Estimates, from a fitted model

For each compound: ML-estimated thermal conductivity [W/(m K)]; ML-estimated rigidity [GPa]; ML-estimated Debye temperature [K]; ML-estimated volume per atom [Å³]
Ge0.95Si0.05O2 | 12.2 39 424 12.64
CuSn3F9 | 0.96 15 230 15.52
SrClPbBiS3 | 0.67 23 205 26.2
YbZn2Bi2 | 1.92 19 164 27.3
ZnSnP0.35As1.65 | 2.52 33 288 24.6
CeNaAl4Se8 | 1.08 18 229 25.4
Hf3Pd3Bi4 | 1.84 41 205 21.5
Sr3Ir2Se7 | 1.28 24 201 24.7
CrBiS3 | 1.03 33 257 20.4
GeB4S7 | 4.52 32 405 17.20
NaTlI2 | 0.369 7.3 115 37.2
ErNi0.9Pd0.1Bi | 2.81 50 253 22.0
Y0.95Sc0.05VO4 | 8.8 52 477 13.24
CuGaS1.11Se0.89 | 3.75 34 302 20.0
BSI3O2 | 1.50 6.2 135 27.7
CuCr1.33Sn0.67S4 | 1.36 36 312 18.21
SnC | 161 100 465 15.80
Ag9BiSe6 | 0.202 13 147 22.3
NaTaSe2 | 3.55 43 280 20.0
Cu0.45Ag0.5InSe0.1Te1.9 | 1.36 17 176 31.0
CoSbIn | 22.8 49 290 19.63
CrSiO3 | 4.89 63 584 10.88
LaMg2Co2 | 12.5 24 259 20.4
B3Ba4DyO10 | 1.50 34 335 15.19
H4C6SeCs3O3F9 | 0.85 5.0 166 15.62
KGdCl4 (space group I41/a) | 1.40 10 199 27.5
KSe | 1.10 9 188 35.3
Cu1.6Co0.4O | 3.52 18 236 12.54
CaHg2P2 | 2.16 29 216 22.3
Nd4Tc2Sb2Se4O9 | 2.07 41 286 17.28
O12Zr7 | 5.1 80 550 12.04
GaLaOSe2 | 1.68 30 251 21.6